Estimates, from a fitted model

compound | ML-estimated volume per atom [Å³ per atom]
Cu₂As₂H₃BrO₆ is 12.71
YCrBr₃ is 27.8
Nd₂Se₀.₉Te₀.₁O₂ is 19.39
SmHF (Fm-3m, #225) is 13.78
YPd₃Sn₆ is 21.6
SiW₂ is 14.29
CdSn₂H₄IN₅ is 14.72
NaCaGaF6 is 13.34
TlH4NF4 is 11.88
Zr₂FeB₂Rh₅ is 13.35
Sr₇Cl₂O₃ is 27.4
C₃H₂N₃ORbSr₂ is 15.47
Ba₂LaTaO₆ is 16.06
Li3AuN2 is 11.46
Na3H6B is 11.60
NaYAl₄Se₈ is 25.2
Ba₄Ta₂SO₁₂ is 15.13
AlNiF₃ is 10.76
Dy₂Ga₁₁FePt₉ is 15.98
Y₂Fe₃Ge₅ is 16.39
lithium tetrachloroaurate is 23.6
LiFeC₆N₃O₃ (R-3, #148) is 16.88
In₄₁Pd₈ is 23.4
TmBeB5O10 is 9.21
C₁₄H₁₀Br₄FeSe₉ is 17.20
åkermanite-type Sr₂FeSi₂O₇ is 14.05
Li₃ReO₅ is 9.86
BiPd₄Y is 17.98
AlCo3C is 10.34
Na6Mn0.85Fe0.15O4 is 14.34
K₂TlAu₃ is 26.1
Ca₇Rh₄Sn₁₃ is 24.0